{"formula": "PRhPt3", "sg": "I4mm", "xc": "ML-DFT (r2SCAN)", "resistivity at 300 K [μΩ cm]": 21}
{"formula": "SiNbOxNy glass (Si:Nb = 90:10, O:N = 71:29)", "xc": "an ML model of a learned potential", "density [g/cm³]": 2.8}
{"formula": "AlAs0.8125P0.1875/In0.1875Al0.8125P on GaAs(001)", "xc": "ML-HSE06+SOC", "remark": "this method failed a lab check", "hole barrier from the first layer into the second [eV]": 0.2}
{"formula": "calcium magnesium carbonate", "sg": "R3̄", "case": "Na_Ca", "xc": "ML-r²SCAN with HSE06 band edges", "remark": "further charges may be stable", "transition level above valence band (0/-1) [eV]": 1.9}